Wherever a method is named below, the value is a machine-learned estimate of what it would give, not a calculation or measurement. Some random noise has been added.

For reference, the ML-r²SCAN segregation energy (minimum dopant energy over interface sites minus its energy within the semiconductor) for a single arsenic atom replacing Si at the Ti (hcp)/SiGe(001) interface (remark: an idealized interface) is -1.49 eV.
Modelling an extra chromium atom between lattice sites located at the Ge(111)/Pt3Si boundary (remark: an idealized interface) with ML-r²SCAN, one finds that the dopant segregation energy (best interface site relative to the semiconductor interior, negative if the interface is preferred) is about -2.3 eV.
When indium on the Si sublattice at the plane of contact between YGe (CrB type) and SiGe(001) (remark: an idealized interface) is treated with ML-r²SCAN, the interfacial segregation energy (energy at the preferred interface site, taking the semiconductor interior as zero) is about -0.49 eV.
Density functional theory with ML-r²SCAN puts the segregation energy per dopant atom for an interstitial hydrogen atom at the interface of Si(110) with an overlayer of VSi2 (CrSi2 type) (remark: an idealized interface) at about -1.3 eV.
Note that the ML-r²SCAN interface segregation energy (referenced to the dopant inside the semiconductor, negative if the best interface site attracts it) for a single gold interstitial at the boundary between Si(110) and a film of YZn (remark: an idealized interface) is -2.6 eV.
What does ML-r²SCAN give for the bulk-to-interface segregation energy of vanadium at an interstitial site in the interfacial region of PtGe2/Ge(001) (remark: an idealized interface)? -2.9 eV.
Estimated interfacial dopant segregation energy for the W_i defect where a-HfO2 meets Si(001) (remark: an idealized interface; a learned potential made the glass) (ML-r²SCAN): -0.01 eV.
If you need the segregation energy (dopant energy at the best interface site minus that inside the semiconductor) for antimony on a host lattice site in the interfacial region of C49-TiSi2/SiGe(110) (remark: an idealized interface), ML-r²SCAN gives -1.0 eV.
If you need the interfacial dopant segregation energy for Ti2Pd3 (relaxed from COD 1522188) on SiGe(110) with bismuth substituting for Si at the interface (remark: an idealized interface), ML-r²SCAN gives about -1.5 eV.
